Estimates, from a fitted model

Columns: ML-estimated modulus of compression [gigapascals]; ML-estimated volume per atom [Å³ per atom]; ML-estimated linear thermal expansion coefficient [10⁻⁶/K]; ML-estimated nanoindentation hardness [gigapascals]
Na6ZnTe4 is 22.2, 30.1, 28, 0.98
Al6P is 81, 18.20, 14, 3.87
Ba2(Se2O5)(SeO3) is 35.0, 17.33, 21, 1.99
PF3 (phosphorus(III) fluoride) (R-3) is 4.88, 17.51, 36, 1.08
La1.5Tb0.5C3.025 (I-43d) is 100, 16.30, 10, 7.8
Ca(AsCl6)Cl is 12.4, 28.1, 28, 1.02
CdI is 20.0, 33.8, 38, 0.388
Ru2Y4O9 is 165, 12.79, 8.0, 10.9
Pr3TaFe8 is 100, 16.62, 11, 5.5
YB is 91, 17.42, 9, 6.2
ordered NbAl0.5Ga0.5 is 160, 16.59, 9, 9.0
Ga3Si4 is 79, 19.02, 10, 6.0
Ta0.64W0.36B is 327, 10.82, 5.3, 28.2
NdMg2Si2 is 66, 21.0, 14, 4.59
PIr3 is 305, 13.70, 7.8, 9.7
Mn9AsIr5 is 153, 13.99, 11, 7.2
GdB0.35Ni0.7Pd2.3 is 141, 15.89, 12, 4.79
NH4P4O6Cl is 18.0, 13.08, 26, 1.98
PrPdO3 is 162, 12.64, 10, 7.8
NiHO2 is 106, 8.21, 11, 7.5
Fe0.9797Sm0.0303Se is 32.4, 19.47, 16, 1.95
LaGdO3 (lanthanum gadolinium oxide) (C2/m) is 133, 15.50, 11, 5.7
Ba0.93La0.07FeO2.833 is 123, 13.16, 12, 7.3
Ca0.6Yb0.4B6 is 164, 9.57, 5.5, 27.2